Output of a DFT surrogate:

formula; symmetry; method; result
BaAuAlGe2; I-4m2; ML-r2SCAN; energy of the lowest plasmon mode 12.6 eV
SrZrTeO6; I4/mmm, tetragonal; ML-r2SCAN; mean atomic volume 14.7 Å3/atom